compound	symmetry	method	longitudinal sound speed [km/s]
Cs2AgZn(OCN)5	Pmn21	ML-DFT-r2SCAN	2.91
rhombohedral PbBi6Ti3La7	R-3m, rhombohedral	ML-DFT-r2SCAN	3.48
orthorhombic Bi3Ga3La2	Pmmm, orthorhombic	ML-DFT-r2SCAN	3.19
Hf4RhIr3	P63/mmc	ML-DFT-r2SCAN	4.19